Throughout this document, values are a machine-learned model's estimates of what the named functional would produce, not calculations or measurements. Some random noise has been added.

The surrogate HSE06 value of the pairwise binding energy for Ga at a site normally held by Ge in the first coordination shell of substitutional Cl on the Ge site in Ge (Fd-3m) (remark: all defects neutral) is 1.32 eV.
The table lists the surrogate HSE06 interstitial-to-cluster binding energy for Si (Fd-3m) containing one Mo atom in an interstitial position attached to a vacancy decorated with two Al on adjacent substitutional sites (remark: all defects neutral) as 2.5 eV.
For an overlayer of Au(001) on Al-ended Nb2AlC(0001) (211 MAX structure) with O at a coverage of 1 ML at the buried interface (remark: not checked against measurements), the surrogate r2SCAN relaxed separation work (lower of the values for leaving the impurity on the film or on the substrate) is 0.3 J/m2.
System: Ag(111) on Ni2Si(210) (Co2Si structure) with a sheet density of 7.3e14 Cr atoms per cm² where the two meet (remark: not checked against measurements); functional: surrogate r2SCAN; separation energy per unit area (after relaxation, impurity kept on the side that minimizes the energy): about 2.10 J/m2.
Question: For a pair of adjacent defects in Hf0.5Zr0.5O2 in hafnia's polar orthorhombic form, with Hf and Zr in alternate (001) planes comprising the Cr-on-Zr substitution and Pd substituting for Zr, what is the neutral binding energy (referenced to the two isolated neutral defects, positive if pairing is favoured) in surrogate HSE06? Answer: 1.1 eV.
The surrogate HSE06 data give the total neutral-cluster binding energy for a monovacancy with two In and one Be substituted in its first shell in silicon as 5.21 eV.
For a system consisting of the Ni(001)/ZrO2(101) (tetragonal zirconia structure) stack with Cl impurities at 8.8e14 cm⁻² between the layers (remark: this method failed a lab check: a work of adhesion's change between two substrates), the surrogate r2SCAN+rVV10 interfacial work of separation (both surfaces relaxed, impurity retained by the one that binds it more strongly) is 0.4 J/m2.
For the segregation energy (energy change on moving the dopant from inside the semiconductor to its most stable interface site) for substitutional Be on the Si site sitting between the Ti film and the SiGe(001) surface (remark: an idealized interface), the surrogate r2SCAN value is -0.93 eV.
This section concerns a complex of one Bi atom in place of a host O atom and Bi occupying one O site at nearest-neighbour separation in HfZrO4 (Pc) (remark: all defects neutral), whose defect-pair binding energy in surrogate HSE06 is about 0.9 eV.
We report the surrogate HSE06 binding energy (energy released when two neutral defects form a neutral pair) for an extra H atom between lattice sites and a single S interstitial on neighbouring sites in germanium as 0.7 eV.
For a system consisting of Al on a host lattice site with a single Sb atom replacing Ge as its nearest neighbour in germanium (remark: all defects neutral), the surrogate HSE06 pairwise binding energy is 1.47 eV.
With surrogate r2SCAN, the minimum segregation energy (interface minus semiconductor interior, at the most favourable site) for the Mg-on-Si substitution at the interface between Er and Si(110) (remark: an idealized interface) is -4.77 eV.
We report the surrogate HSE06 vacancy-dopant cluster binding energy (amount by which the neutral cluster lies below all its isolated neutral parts) for the CBe3V complex in Si as 4.8 eV.
If surrogate r2SCAN+rVV10 is used for Nb(110) bonded to ζ-Fe2N-type Mo2C(111) with C at a coverage of 1/2 ML in between (remark: this method has passed no lab check, and failed one on pairs that react), the resulting separation energy per unit area (after relaxation, impurity kept on the side that minimizes the energy) is 4.1 J/m².
